# Surrogate-model predictions for real and hypothetical materials

When AgO2Sc (P2/c, monoclinic) is calculated with ML-r2SCAN shifted to the HSE06 gap, the n at 589 nm is 2.30.